Calculated results with some random noise added

Formula & Symmetry & Case & Theory & Remark & Result \\
\hline
zinc-blende boron arsenide & No. 216 & diffusion of the Fe_B-V_B complex, q = -3, unpaired electrons: 1 & approximate DFT (r2SCAN) & If the spin changes on the way, to 3 unpaired electrons, the barrier in r2SCAN could be as low as 2.51 eV; In HSE06 the form with 3 unpaired electrons is 0.38 eV lower, and its own barrier is 2.86 eV; In r2SCAN, in the smaller cell, this record's own spin lies at only 2.30 eV at the highest saddle of the path with 3 unpaired electrons & 3D migration barrier 3.05 eV \\
TiO2 & P42/mnm & N migration by the vacancy mechanism, rutile, on O's site, paired with a vacancy of O, charge +1 & approximate DFT (r2SCAN) & The test that the top is a first-order saddle didn't settle & 3D migration barrier 1.48 eV \\
rock-salt tantalum monocarbide & No. 225 & diffusion of the Ag_Ta-V_Ta complex & approximate DFT (r2SCAN) & The lowest form has the vacancy as far from the guest as the definition allows, so they may repel, and be kept together only by the definition & 3D migration barrier 4.8 eV \\
SrTiO3 & I4/mcm & Hf migration by the interstitial mechanism, tetragonal, charge +3, unpaired electrons: 1 & approximate DFT (r2SCAN) & - & 3D migration barrier 2.48 eV \\
wurtzite zinc(II) oxide & No. 186 & Pd hopping between interstitial positions, q = +1, unpaired electrons: 1 & approximate DFT (r2SCAN) & - & energy barrier for migration within the (0 0 1) plane 0.97 eV \\
polar orthorhombic hafnia & No. 29 & Si hopping between interstitial positions, q = 0 & approximate DFT (r2SCAN) & - & [0 0 1] migration barrier 0.95 eV \\
ZnTe & F-43m & Li migration by the vacancy mechanism, zinc-blende, on Zn's site, paired with a vacancy of Zn, charge -3 & approximate DFT (r2SCAN) & The guest and the vacancy have formal charges of one sign, so they may repel, and be kept together only by the definition & 3D migration barrier 1.08 eV \\
InP & F-43m & O migration by the interstitial mechanism, zinc-blende, charge 0 & approximate hybrid DFT (HSE06) & - & 3D migration barrier 2.05 eV \\
β-gallium(III) oxide & No. 12 & diffusion of the Ca_Ga-V_Ga complex, q = -4 & approximate DFT (r2SCAN) & The guest and the vacancy have formal charges of one sign, so they may repel, and be kept together only by the definition; In r2SCAN a form with the empty site further from the guest, or the host further rearranged, lies up to 0.5 eV below the lowest compact form; The r2SCAN search in 90 sites also met a path whose top is at only about 1.8 eV & [0 1 0] migration barrier 2.19 eV \\
diamond-cubic carbon & No. 227 & Sn hopping between interstitial positions, q = +2 & approximate hybrid DFT (HSE06) & r2SCAN's barrier changed by -0.55 eV from the smaller supercell to the larger, so it may not be converged in the cell's size; In r2SCAN a form with the displaced host atom further from the guest, or the host further rearranged, lies up to 0.5 eV below the lowest compact form & 3D migration barrier 4.7 eV \\
bulk 2H-molybdenum disulphide & No. 194 & C hopping between interstitial positions, q = 0 & approximate DFT (r2SCAN) & - & energy barrier for migration within the (0 0 1) plane 1.89 eV \\
bixbyite indium(III) oxide & No. 206 & Co hopping between interstitial positions, q = +3 & approximate hybrid DFT (HSE06) & At the highest saddle the closed shell isn't the lowest electronic state; If the spin changes on the way, to 2 unpaired electrons, the barrier in r2SCAN in the smaller cell could be as low as 1.27 eV; If the spin changes on the way, to 4 unpaired electrons, the barrier in r2SCAN could be as low as 1.04 eV; If the spin changes on the way, to 4 unpaired electrons, the barrier in HSE06 could be as low as 0.83 eV & 3D migration barrier 1.67 eV \\
CdTe & F-43m & Li migration by the vacancy mechanism, zinc-blende, on Cd's site, paired with a vacancy of Cd, charge -3 & approximate DFT (r2SCAN) & The guest and the vacancy have formal charges of one sign, so they may repel, and be kept together only by the definition & 3D migration barrier 0.44 eV \\
Al2O3 & R-3c & As migration by the interstitial mechanism, corundum, charge +5 & approximate DFT (r2SCAN) & r2SCAN's barrier changed by +0.56 eV from the smaller supercell to the larger, so it may not be converged in the cell's size & 3D migration barrier 3.64 eV \\
SiC & P63mc & S migration by the vacancy mechanism, 4H, on Si's site, paired with a vacancy of Si, charge -2 & approximate hybrid DFT (HSE06) & - & energy barrier for migration within the (0 0 1) plane 4.08 eV \\